crystal; symmetry; theory; E_onset (direct absorption, α = 10/μm) [eV]
orthorhombic Rb₆Ta₂Ge₃Te₁₂; Pnma, #62; ML-r2SCAN+rVV10 shifted to the HSE06 gap; 1.88
monoclinic Fr₂CaPo₂; C2/m, #12; ML-r2SCAN+rVV10 shifted to the HSE06 gap; 3.05
triclinic gold trichloride; P1̄, #2; ML-r2SCAN+rVV10 shifted to the HSE06 gap; 2.65
orthorhombic Ca₂LuSbO₆; Pmn2₁, #31; ML-r2SCAN shifted to the HSE06 gap; 6.23
KAlSiH6; P312; ML-r2SCAN shifted to the HSE06 gap; 4.51
rhombohedral K₃CeCl₆; R3̄, #148; ML-r2SCAN+rVV10 shifted to the HSE06 gap; 7.35
rhombohedral ordered Dy₂ZrTe₂.₅S₂.₅; R3̄m, #166; ML-r2SCAN shifted to the HSE06 gap; 2.12
InBrCl2; P42/mnm; ML-r2SCAN+rVV10 shifted to the HSE06 gap; 4.70
monoclinic Zr₄H₆B₁₂Cs₂Br₁₂N₂; C2/m, #12; ML-r2SCAN+rVV10 shifted to the HSE06 gap; 1.77
ZnN2I2; C2/m; ML-r2SCAN shifted to the HSE06 gap+SOC; 4.69
Ca3Zr2P2O12; P1; ML-r2SCAN+U shifted to the HSE06 gap; 6.55
triclinic CdAg₂Ge₄Te₅Se₂; P1̄, #2; ML-r2SCAN+rVV10 shifted to the HSE06 gap; 1.55
monoclinic K₂UNp₂S₆; C2/m, #12; ML-r2SCAN+rVV10 shifted to the HSE06 gap; 2.12
monoclinic ScVO(PO₄); C2/c, #15; ML-r2SCAN+U shifted to the HSE06 gap; 4.29
monoclinic La₃Cd₆Se₇O₂₃; C2, #5; ML-r2SCAN shifted to the HSE06 gap; 2.93
monoclinic Cs₂PrHf₂Ge₄S₁₂; P2₁/c, #14; ML-r2SCAN+rVV10 shifted to the HSE06 gap; 2.90
Sr4Cu3TiO9; Pm-3n; ML-r2SCAN shifted to the HSE06 gap; 3.20
triclinic C₁₄H₁₃IN₂O₃; P1̄, #2; ML-r2SCAN+rVV10 shifted to the HSE06 gap; 3.44
LiYP2Se6; C2; ML-r2SCAN+rVV10 shifted to the HSE06 gap; 3.22
orthorhombic ordered FrK₂Br₂.₆₂₅Cl₀.₃₇₅; Fmmm, #69; ML-r2SCAN+rVV10 shifted to the HSE06 gap; 6.19
monoclinic K₂Co₂B₁₂O₂₁; C2/c, #15; ML-r2SCAN+U shifted to the HSE06 gap; 7.40
monoclinic Sr₂AlMoO₅; Cc, #9; ML-r2SCAN+U shifted to the HSE06 gap; 3.76
triclinic TeSeO; P1̄, #2; ML-r2SCAN+rVV10 shifted to the HSE06 gap; 2.44
tetragonal Rb₂Nb₄Cd₃Sn₃Te₁₂; I4̄2m, #121; ML-r2SCAN+rVV10 shifted to the HSE06 gap; 1.63